These calculated values have been blurred a little, so none is exact.

[approximate HSE06] The energy at the Ge site in bulk Si0.5Ge0.5 relative to the main interface site for the Si0.5Ge0.5/Si(001) heterostructure with an interfacial Ge or Si atom replaced by S (1.69×10¹⁴ per cm²) (remark: the alloy is an ordered stand-in) is about 0.1 eV.
For the Mo–Zr complex (Mo_In–Zr_In) in bixbyite indium oxide, the approximate r2SCAN lowest calculated energy vs. the NN pair (charge +4, separation 5.13 Å) is about -0.14 eV.
The predicted free energy of solute segregation to grain boundaries for Ir alloyed with H (T = 550 K), using approximate r2SCAN, is about -0.86 eV.
This section concerns La2Zr2O7 (110) with a Ca2Nb2O7 (110) overlayer, whose conduction band step from La2Zr2O7 to Ca2Nb2O7 in approximate r2SCAN+rVV10 with HSE06 band edges is about -1.0 eV.
Question: For migration of the Re_Cu–v_Cu pair in copper (Cu) (remark: The lowest form has the vacancy as far from the guest as the definition allows, so they may repel, and be kept together only by the definition), what is the highest saddle-point energy for solute jumps in approximate r2SCAN? Answer: 1.97 eV.
Modelling a S-vacancy complex (S_Si–v_Si) in silicon (Si) with approximate HSE06, one finds that the binding energy E_b for neutral pair from neutral constituents (isolated defects minus complex) is about 3.2 eV.
In this work, the 3D migration barrier for Si migration by the interstitial mechanism in AlAs (F-43m, zinc-blende, charge 0) (remark: At the highest saddle the closed shell isn't the lowest electronic state; If the spin changes on the way, to 2 unpaired electrons, the barrier in r2SCAN could be as low as 0.52 eV) at the approximate r2SCAN level is 1.0 eV.
Approximate r2SCAN+rVV10 with HSE06 band edges | a bilayer with MoSTe on top of WTeSe (remark: this method failed a lab check: barrier for holes) | valence band step from MoSTe to WTeSe | about -0.89 eV
Evaluating the binding energy E_b for n-type limit, E_F = E_c (isolated defects minus complex) for Si on Sc's site next to a vacancy of O in cubic Sc2O3 (Ia-3) with approximate HSE06 gives 1.91 eV.
The approximate r2SCAN functional places the (3−/2−) triple acceptor level above the valence band for the Ca–Nb complex (Ca_Hf–Nb_Hf) in m-hafnium oxide at 4.32 eV.
For the (3−/−) transition level below the conduction band for the Ta–vacancy complex (Ta_Hf–v_Hf) in HZO (HfZrO4) (Pc, No. 7, an ordered alloy), the approximate HSE06 value is 3.89 eV.
The predicted binding energy E_b for neutral pair from neutral constituents (isolated defects minus complex) for the Ta–H complex (Ta_Mo–H_i) in molybdenite (molybdenum disulfide) (P6_3/mmc, No. 194), using approximate HSE06, is about 1.0 eV.
The approximate r2SCAN activation energy of the diffusion coefficient for migration of the Ni_Rh–v_Rh pair in rhodium (Rh) is 3.3 eV.
